Please note that all values here are machine-learned estimates of the indicated method's results, not actual calculations or measurements. Some random noise has been added.

For rock salt-type TiC(001) coated with Tl(0001), with Mn impurities at 1.1e15 cm⁻² at the boundary (remark: this method has passed no lab check, and failed one on pairs that react), the ML-estimated r2SCAN+rVV10 relaxed interfacial work of separation is 2.06 J/m2.
For a monovacancy with two As and two C substituted in its first shell in Ge (Fd-3m), the total neutral-cluster binding energy expected from ML-estimated HSE06 is 3.66 eV.
Using ML-estimated r2SCAN, we find that the best-site segregation energy for an interface between NbH2 and Si(110) containing Al on a host lattice site (remark: an idealized interface) is -1.0 eV.
We consider As substituting for O with substitutional Ga on the Mg site as its nearest neighbour in MgO, for which the ML-estimated HSE06 pair binding energy (energy of the isolated neutral defects minus that of the neutral pair) is about 4.78 eV.
Density functional theory with ML-estimated r2SCAN puts the film-substrate work of separation (including relaxation, with the impurity remaining on the surface where it is more stable) for Ru(0001) on In2O3(0001) (corundum structure) with a sheet density of 1.3e15 Cl atoms per cm² between them (remark: not checked against measurements) at 0.1 J/m2.
The ML-estimated HSE06 functional places the pair dissociation energy (energy needed to split the neutral pair into isolated neutral defects) for a single Co atom replacing Ge immediately neighbouring substitutional Mg on the Ge site in Ge (Fd-3m) at 0.9 eV.
System: the Cl interstitial held at a monovacancy with three Mg substituted in its first shell in germanium; functional: ML-estimated HSE06; incremental binding energy (separate cluster and interstitial minus the combined complex, all neutral): 4.4 eV.
For the Na_i defect placed at the ScSb-on-Si(001) interface (remark: an idealized interface), the interface segregation energy (lowest-energy interface site minus semiconductor bulk site) at the ML-estimated r2SCAN level of theory is -1.52 eV.
